Surrogate-model predictions.

ML-DFT-r2SCAN predicts that amorphous germanium-arsenic-selenium (27 at.% Ge, 43 at.% As and 30 at.% Se) (remark: a learned potential made the glass) has a static dielectric constant of 15.

ML-DFT-r2SCAN predicts that amorphous Ga73Si24H3 at 2.788 g/cm³ (remark: a learned potential made the glass) has a static dielectric constant of 21.

ML-DFT-r2SCAN gives amorphous germanium-antimony-phosphorus-selenium (9 at.% Ge, 48 at.% Sb, 14 at.% P and 29 at.% Se) (remark: a learned potential made the glass) a static dielectric constant of 33.

ML-DFT-r2SCAN predicts that amorphous Nb13.1Ti9.7Al4.4Ta4.1O68.8 (remark: a learned potential made the glass) has a static dielectric constant of 22.